Estimates, from a fitted model

For each compound: ML-estimated coefficient of thermal conductivity [W/(m K)]; ML-estimated shear modulus [GPa]; ML-estimated Debye temperature θ_D [kelvins]; ML-estimated energy of formation [eV/atom]
Cu0.748Tl0.132Ag0.1InTe2 1.36, 16.8, 180, -0.33
MnBe2Sb2 9.6, 41.4, 300, -0.09
Ag2CdSnSe4 0.80, 13.1, 170, -0.38
Mg2Ge0.91Si0.09 4.34, 46.5, 490, -0.35
Eu2.958Co0.003Fe0.0743In0.0248Al1.94Si3O12 (Ia-3d) 4.33, 86, 570, -3.41
K3AlS3 1.17, 9.9, 240, -1.54
AlAsCdSe 5.1, 27.4, 260, -0.67
Y0.98Sc0.02VO4 (I41/amd, no. 141) 9.5, 52, 480, -3.20
Y2Lu2Ta2SiO13 1.84, 78, 440, -3.59
Os3BrO4 18.5, 64, 290, -0.81
vacancy-ordered double perovskite potassium hexabromopalladate 0.77, 6.8, 140, -1.12
Li2Ga2Te5Se2 1.08, 14.4, 200, -0.62
ZrSiS4 2.85, 24.5, 320, -1.31
CuSbSCl2 0.95, 17.4, 230, -0.65
Li4PbCl6 (R-3c, no. 167) 0.69, 12.6, 240, -1.79
Ba2GaNbO6 3.63, 86, 460, -3.02
ZnAs1.11P0.89Sn 3.36, 36.1, 310, -0.27
Ca2.9Cr0.1Al2Se3O12K0.28 2.40, 43.6, 460, -2.41
Sr0.3Ca0.7F2 4.05, 38.9, 450, -4.23
GdNi4Si2 13.6, 70, 380, -0.67
CsEr2Tl3SiTe7 0.356, 12.1, 130, -0.84
InGa4Sb5 8.3, 30.1, 250, -0.19
Sn0.4Pb0.6S 0.54, 24.1, 200, -0.52
Tl2Si(FS3)2 0.70, 9.8, 170, -0.90